(132̄) monoclinic Mg₂HgTeSeS surface (C2/m, No. 12) | ML-r²SCAN | surface energy: 0.29 J/m2
(001) monoclinic V₃Zn₆Fe₃B₄O₂₄ surface (Pm, No. 6) | ML-r²SCAN | surface energy: 0.76 J/m2
(102) triclinic NiGeRuO₅ surface (P1̄, No. 2) | ML-r2SCAN+U | surface energy: 1.34 J/m2
(011) orthorhombic Sr₆Ga₃O surface (Cmc2₁, No. 36) | ML-r²SCAN | surface energy: 0.50 J/m2
MgInTe4Pd5Rh3 (P-1), (100) surface | ML-r2SCAN+rVV10 | surface energy: 0.96 J/m2
(100) tetragonal LaNiGa₆ surface (P4/mmm, No. 123) | ML-r²SCAN | surface energy: 1.02 J/m2
Zn4Sn2Se7O (Cc), (010) surface | ML-r²SCAN | surface energy: 0.39 J/m2
(010) monoclinic NaSbP₂S₆ surface (P2₁/c, No. 14) | ML-r²SCAN | surface energy: 0.16 J/m2
ThWAl2 (Pnma), (210) surface | ML-r2SCAN+rVV10 | surface energy: 1.82 J/m2
(010) monoclinic CdZn₂Se₃ surface (Cc, No. 9) | ML-r²SCAN | surface energy: 0.39 J/m2
Nd2NCl (P63/mmc), (10-10) surface | ML-GGA-PBEsol | surface energy: 0.93 J/m2
(0001) hexagonal Ti₂VGa surface (P6̄m2, No. 187) | ML-r²SCAN | surface energy: 2.08 J/m2
(010) monoclinic AuGaTe surface (P2₁/c, No. 14) | ML-r²SCAN | surface energy: 0.36 J/m2
(101) orthorhombic Ba₂SrMg₂O₄ surface (Pnma, No. 62) | ML-r²SCAN | surface energy: 0.52 J/m2
(111) tetragonal Cs₆O surface (I4/mmm, No. 139) | ML-r²SCAN | surface energy: 0.04 J/m2
(112̄0) rhombohedral Ba₃Al₂O₈ surface (R3̄m, No. 166) | ML-r2SCAN+rVV10 | surface energy: 0.88 J/m2
monoclinic lithium dimolybdate (Li₂Mo₂O₇) (P2₁/c, No. 14), (001)-oriented surface | ML-r²SCAN | surface energy: 0.30 J/m2
(211) cubic SrPr₂Cu₄Sn₁₂ surface (F4̄3m, No. 216) | ML-r²SCAN | surface energy: 0.63 J/m2
(211) tetragonal AgZnGa₄ surface (P4/nbm, No. 125) | ML-r²SCAN | surface energy: 0.60 J/m2
hexagonal strontium sulphide (SrS) (P6₃/mmc, No. 194), (0001)-oriented surface | ML-r2SCAN+rVV10 | surface energy: 0.70 J/m2
(001) tetragonal CsKU₂O₇ surface (P4/mmm, No. 123) | ML-r²SCAN | surface energy: 0.33 J/m2
(121) triclinic Ag₄KBaMg₈Ga₈(PO)F₄₈·2H₂O surface (P1, No. 1) | ML-r²SCAN | surface energy: 0.58 J/m2
(423̄) monoclinic ZrGa₁₅Bi₈P₈ surface (C2, No. 5) | ML-r2SCAN+rVV10 | surface energy: 0.70 J/m2
CsAl3Te5 (P21/c), (10-2) surface | ML-r2SCAN+rVV10 | surface energy: 0.32 J/m2
(111) monoclinic ordered CaTa₀.₅Nb₀.₅N₂ surface (P2/m, No. 10) | ML-r²SCAN | surface energy: 1.04 J/m2
Cu2HgSnO2Se2 (C2), (100) surface | ML-r2SCAN+rVV10 | surface energy: 0.45 J/m2
(201) monoclinic RbAg₃Sn₂ surface (C2/m, No. 12) | ML-r²SCAN | surface energy: 0.45 J/m2
(001) orthorhombic BeAl₂TiO₆ surface (Pnma, No. 62) | ML-r2SCAN+U | surface energy: 1.62 J/m2
(101) tetragonal SrMg₂BeO₄ surface (I4̄2m, No. 121) | ML-r²SCAN | surface energy: 1.22 J/m2
(011̄8) rhombohedral Fe₃Ge₂S₂ surface (R3̄m, No. 166) | ML-r²SCAN | surface energy: 0.79 J/m2
trigonal chromium(VI) oxide (CrO₃) (P3₁12, No. 151), (112̄2)-oriented surface | ML-r²SCAN | surface energy: 0.14 J/m2
orthorhombic palladium monogermanide (PdGe) (Pnma, No. 62), (100)-oriented surface | ML-r2SCAN+rVV10 | surface energy: 1.57 J/m2